Estimates, from a fitted model

fwiw the ML-estimated energy gap of HgKPrSe3 is 2.8 eV
Short answer: ML-estimated lattice thermal conductivity of I5LiTm2 (C2/c, monoclinic) is 1.99 W/(m K).
Ge0.85Sn0.15's ML-estimated bulk modulus is 59 GPa.
The ML-estimated direct gap of CoEuO3 is generally given as 0.45 electronvolts.
# room-temperature ML-estimated Debye θ for K2.85Rb0.15FeTe3
value = '120 K'
In the case of Mo3Sb3.1La3.9, the room-temperature ML-estimated C_12 is 51 gigapascals.
The ML-estimated characteristic Debye temperature of NaAl0.99Ga0.01Si has a value of 386 K.
The ML-estimated band gap of Pb0.9761Cd0.0199Se0.976I0.028 is 0.50 electron-volts at ambient temperature.
What's the ML-estimated lattice constant c of NiPPd5 [P4/mmm, tetragonal]? It's 6.17 Å.
Worth remembering: Rb2Hg3Se4 has an ML-estimated band gap of 1.89 eV.
Meanwhile, the ML-estimated heat conductivity of Cr2Se4Ti is 2.83 W/(m K).
It is well established that the ML-estimated bulk modulus B of Dy2GeO5 is 109 GPa.
Bi5Fe3O12 [I-43m, cubic], ML-estimated lattice constant a: 0.878 nm (RT)
The ML-estimated band-gap energy of Li0.38Ca0.5Ge1.5B0.62N3 at room temperature is 3.78 eV.
Working with P63mc Sn0.01Al0.99N? Remember its ML-estimated band gap energy is 5.76 eV.
The ML-estimated bulk modulus B of Al0.8Fe0.2, for what it's worth, is 119 GPa.